Neural-network predictions for materials that may not exist:

With ML-r²SCAN, we obtain for the (102) surface of Ca₂GaHg [P2₁/m, no. 11] an E_vac − EF of 3.05 eV. With ML-GGA-PBEsol, we obtain for CuGe₂Nd [Cmcm, no. 63] (remark: 4f levels left out) an estimated band gap of 0.00 eV. With ML-r2SCAN with hybrid band edges, we obtain for an a-Er₂Ba₂O₅/4H-SiC stack (remark: a learned potential made the glass; this method failed a lab check; 4f levels left out) a ΔEc (insulator relative to the semiconductor) of -0.25 eV. Calculations on the (011) surface of BF₃KO [P1̄, no. 2] (from the bulk band edges) with ML-r²SCAN yield an IP of 6.90 eV. Calculations on FeGe₂O₇Sm [P2₁/c, no. 14] with ML-r2SCAN+U+rVV10 and HSE06 yield an ion-clamped dielectric constant of 3.70. With ML-r²SCAN, we obtain for the (011̄17) surface of S₈Sr₃V₂ [R3̄m, no. 166] (from the bulk band edges) an IP of 5.83 eV. Calculations on tetragonal Ba₂SnO₄ (001) covered by orthorhombic SrHfO₃ (010) with ML-r2SCAN+rVV10 with HSE06 band edges yield a hole barrier from the film into the substrate of -0.06 eV. With ML-r2SCAN with HSE06's shift, we obtain for a-HfAlOxNy (Hf:Al = 92:8, O:N = 57:43) (remark: a learned potential made the glass; this method failed a lab check) an estimated Eg (Tauc) of 3.40 eV. Calculations on Pb (111)/fluorite-type CdF₂ (111) with ML-r2SCAN+rVV10 with HSE06 band edges yield an n-type Schottky barrier height of 0.22 eV. With ML-r²SCAN, we obtain for Cs₂F₇Tc [P6̄, no. 174] a CBM effective mass of 36 m_0. With ML-r²SCAN, we obtain for a-Zr₀.₆₂Ni₀.₂N₀.₁₈ (3.254 g/cc) (remark: a learned potential made the glass) a dielectric constant κ (static) of 17.8. Calculations on Dy2SeS [R3m] with ML-r2SCAN+rVV10 yield a formation enthalpy of -2.23 eV/atom. With ML-r2SCAN+rVV10, we obtain for a rhombohedral Bi (011̄2)/rock-salt NbN (100) stack (remark: this method failed a lab check) an ideal work of separation of 0.93 J m-2. With ML-r2SCAN+rVV10, we obtain for C12H9I2N3Pb [Cc] an estimated band gap of 1.99 eV. Calculations on the Zr₂Pd/SiGe (110) metal-semiconductor junction with ML-r2SCAN with HSE06 band edges (remark: this method failed a lab check) yield an n-type Schottky barrier height of 0.55 eV. With ML-r²SCAN, we obtain for FPbSSbSe [C2/m, no. 12] an ion-clamped dielectric constant (r²SCAN) of 9.2.